Surrogate-model predictions

Q: What does estimated HSE06 give for the La_Zr-Re_Zr complex in monoclinic ZrO2?
A: The association energy for La_Zr(-1) + Re_Zr(-1) → La_Zr–Re_Zr(-2) is 0.08 eV.

Task: estimate the surrogate HSE06 result for bismuth on the silicon site paired with a chlorine interstitial in 4H-SiC (remark: shallow levels aren't counted).
Answer: (+2/0) level measured from the valence band maximum 1.75 eV

Task: estimate the estimated HSE06 result for Fe replacing a Si atom next to Ge in place of one Si atom in alpha-quartz SiO2 (space group P3221) (remark: shallow levels aren't counted).
Answer: (-1/-2) level measured from the valence band maximum 7.75 eV

Task: estimate the surrogate HSE06 result for a Mn_Ga substitution paired with Mn replacing a Ga atom in wurtzite GaN.
Answer: binding energy (positive if they attract) (Mn_Ga(+1) + Mn_Ga(+1) → Mn_Ga–Mn_Ga(+2)) 0.15 eV